# A fitted model's guesses for real and hypothetical materials (not calculations)

## SnP (Fm-3m)
ML-PBEsol + spin-orbit coupling results
resistivity ρ at 300 K: 6.9 micro-ohm cm